Please note that all values here are machine-learned estimates of the indicated method's results, not actual calculations or measurements. Some random noise has been added.

With the ML-r2SCAN+rVV10 functional, the work of separation (relaxed separated slabs minus the joined interface, per unit area, with the impurity on its preferred side) for W(110) deposited over 3.5e14 Cl atoms per square centimetre on polar orthorhombic hafnia-type HfO2(210) (remark: this method failed a lab check: a work of adhesion's change between two substrates) works out to about 0.6 J/m2.
Based on ML-r2SCAN+rVV10, the interfacial work of separation (both surfaces relaxed, impurity retained by the one that binds it more strongly) for TiSi-ended Ti5Si3(0001) (Mn5Si3 structure) covered first with S at 11.5 atoms per nm² and then with TiAl(101) (remark: this method has passed no lab check, and failed one on pairs that react) is estimated at about 1.8 J/m².
In ML-r2SCAN, the minimum segregation energy (interface minus semiconductor interior, at the most favourable site) associated with the HfGe/Si(111) heterointerface hosting Te on a host lattice site (remark: an idealized interface) is -1.6 eV.
For reference, the ML-HSE06 pair binding energy for an extra Li atom between lattice sites as a nearest neighbour of Cu at a site normally held by Mg in rock-salt MgO (remark: all defects neutral) is 6.4 eV.
The ML-HSE06 prediction for the neutral binding energy (referenced to the two isolated neutral defects, positive if pairing is favoured) of a complex of the Mg_Ge substitutional defect and Cr at a site normally held by Si at nearest-neighbour separation in SiGe (F-43m) is 0.9 eV.
In ML-r2SCAN, the segregation energy per atom (most stable interface position minus a position inside the semiconductor) associated with an interface between Pd2Si and SiGe(110) containing the Mn interstitial (remark: an idealized interface) is about -2.0 eV.
Density functional theory with ML-r2SCAN+rVV10 puts the relaxed adhesion energy (work per area to split the interface, minimized over which surface keeps the impurity) for Cu(111) in contact with rutile-type TiO2(110) across an interface containing Al at 10.5 atoms per nm² (remark: this method failed a lab check: a work of adhesion's change between two substrates) at 1.9 J/m².
For Bi(0001)/monoclinic tungsten trioxide-type WO3(001) with O at a coverage of 2.00 ML between film and substrate (remark: not checked against measurements), ML-r2SCAN gives the work of adhesion (energy per area to part the interface into relaxed surfaces, leaving the impurity where the energy is lower) as 0.10 J/m².
According to ML-r2SCAN, the segregation energy (best interface site versus semiconductor bulk, negative values favour pile-up) for substitutional Te where NiSi2 meets Ge(111) (remark: an idealized interface) equals -2.0 eV.
The predicted separation energy per unit area (after relaxation, impurity kept on the side that minimizes the energy) for CaO(110) (rock salt structure) coated with Cd(0001), with 12.4 atoms of Si per square nanometre at the boundary (remark: this method failed a lab check: a work of adhesion's change between two substrates), using ML-r2SCAN+rVV10, is 1.2 J/m2.
The entry for a single Co interstitial placed at the Sc5Sn3 (relaxed from COD 8104090)-on-Si(001) interface (remark: an idealized interface) records the ML-r2SCAN segregation energy per dopant atom as about -1.8 eV.
With exchange and correlation described by ML-HSE06, the total binding energy for a monovacancy with one P and two Ga substituted in its first shell in germanium (remark: all defects neutral) is about 2.24 eV.
The overall cluster binding energy (all species neutral, positive when more stable than the fully separated parts) for the Zn3MgV cluster in Si (Fd-3m), according to ML-HSE06, is about 6.78 eV.
Going by ML-r2SCAN, the dopant segregation energy (positive if the dopant prefers the semiconductor interior to every interface site) for interstitial Ni placed at the Nb3Rh-on-SiGe(110) interface (remark: an idealized interface) should be -2.7 eV.
The short answer is that the ML-HSE06 pairing energy (isolated neutral defects minus neutral pair, positive if bound) for a single Fe interstitial immediately neighbouring interstitial Au in SiGe is 0.87 eV.
The entry for the interface between Ga(010) and WSi-ended W5Si3(110) (W5Si3 structure) containing P impurities at 4.0e14 cm⁻² (remark: this method has passed no lab check, and failed one on pairs that react) records the ML-r2SCAN+rVV10 relaxed work of separation (cost per unit area of detaching the film, with the impurity on the more favourable face) as 2.0 J/m².
What does ML-HSE06 give for the binding energy of Y occupying one Ge site as a nearest neighbour of interstitial Al in Ge (Fd-3m) (remark: all defects neutral)? about 3.33 eV.
